Rough figures, taken from calculations and perturbed at random.

For S on Ge's site next to Sn on Ge's site in diamond-cubic Ge (Fd-3m), the ΔE relative to the closest pair (lowest found, q = +2, d = 5.68 Å) at the approximate r2SCAN level of theory is 0.3 eV.
In the case of the Ge_Al–B_Al complex in wurtzite AlN (P6_3mc, #186), the metastable trap level Et − Ev (0/1+) from approximate r2SCAN is 4.0 eV.
The approximate HSE06+SOC number for the VBO (In0.375Al0.625As0.375Sb0.625 − Al0.6875Ga0.3125Sb) of an In0.375Al0.625As0.375Sb0.625/AlxGa1−xSb (x = 0.6875) heterostructure, coherently strained to (001)-oriented GaSb is 0.1 eV.
Here the energy of segregation to the interface from within In0.5Ga0.5As for substitutional Si on the Al, Ga or In site at the In0.5Al0.5As/In0.5Ga0.5As(001) heterointerface (1.44×10¹⁴ per cm²) is given by approximate HSE06 as 0.0 eV.
Entry for N on O's site next to Si on Al's site in θ-Al2O3 (C2/m): approximate HSE06 pairing energy (positive means attraction) for N_O^{1-} + Si_Al^{1+} ⇌ (N_O-Si_Al)^{0} = about 1.09 eV.
The approximate r2SCAN ΔE relative to the closest pair (lowest found, q = -3, d = 4.18 Å) for the Y_Hf–C_O complex in polar orthorhombic HfO2 (Pca2_1, #29) is -0.78 eV.
For a Co Σ3(111) grain boundary with N at interstitial site 1 (4-fold supercell), the ΔE_seg per defect expected from approximate r²SCAN (Ansatz, mesh ang: 32) is about 0.19 eV.
Our approximate r²SCAN+rVV10 with HSE06 band edges estimate of the VBO (ZrNBr − Mo0.75W0.25Se2) for a MoxW1−xSe2 (x = 0.75)/ZrNBr van der Waals heterostructure (remark: this method failed a lab check: barrier for holes) is about -1.75 eV.
Within the approximate r²SCAN+rVV10 with HSE06 band edges approximation, the VBO (ZnSnP2 − La2Hf2O7) for a ZnSnP2(110)/La2Hf2O7(110) heterostructure takes the value about 2.55 eV.
Density functional theory with approximate HSE06 puts the acceptor ionization energy (1-/0) for the N_Se defect in 2H-Se2W at 0.44 eV.
The approximate r²SCAN (VASP, on a learned potential's structure, cutoff ev: 450, mesh ang: 32, semicore: True) functional places the ΔE_seg per defect for the Rh Σ19(331) GB + O (interstitial, site 1) at -1.6 eV.
Approximate r2SCAN predicts the acceptor ionization energy (1-/0) for the Vac_Al–C_Al complex in α-Al2O3 (R-3c, #167) to be about 0.1 eV.
Entry for a Sc(0001) contact to 1L ZrNCl (remark: the sheet didn't stay whole): approximate r²SCAN+rVV10 rigid work of separation = about 2.09 J/m².
Approximate r2SCAN predicts the segregation energy from bulk Ge for the Si0.5Ge0.5/Ge(001) interface containing F interstitials (0.78×10¹⁴ per cm²) (remark: the alloy is an ordered stand-in) to be about -0.2 eV.
Property: pairing energy (positive means attraction) for W_Hf^{2+} + H_i^{1+} ⇌ (W_Hf-H_i)^{3+}; system: the H_i–W_Hf complex in ordered Hf0.5Zr0.5O2 (Pc, #7, an ordered alloy); approximate HSE06 value: about -0.08 eV.
